Surrogate-model predictions

Within ML-predicted r2SCAN+rVV10, the hexagonal Ti₂AlN(0001)/cubic TbN(100) interface (remark: this method failed a lab check: work of separation) is found to have a work of separation W_sep of 3.54 J/m2.

Within ML-predicted r2SCAN+rVV10, R-3m RbTmO2(0001) on Fm-3m SrF2(110) is found to have a work of separation W_sep of 0.26 J/m2.

the tetragonal CdSnP₂(110)/monoclinic SrBi₂O₄(100) interface was studied in ML-predicted r2SCAN+rVV10, where its work of separation W_sep equals 0.54 J/m2.

the orthorhombic Sb₂Se₃(100)/orthorhombic Ag₂SO₄(011) interface was studied in ML-predicted r2SCAN+rVV10, where its work of separation W_sep equals 0.47 J/m2.

Within ML-predicted r2SCAN+rVV10, the trigonal Ag₂F(101̄0)/cubic MgO(100) interface (remark: this method failed a lab check: work of separation) is found to have a work of separation W_sep of 1.35 J/m2.

Fd-3m NdPt2(111) on Fm-3m Pt(110) was studied in ML-predicted r2SCAN+rVV10, where its work of separation W_sep equals 4.69 J/m2.

the tetragonal NbPd₃(101)/cubic Co(110) interface was studied in ML-predicted r2SCAN+rVV10, where its work of separation W_sep equals 5.13 J/m2.

Within ML-predicted r2SCAN+rVV10, the orthorhombic Gd₃NbO₇(100)/cubic ZnTe(110) interface is found to have a work of separation W_sep of 0.97 J/m2.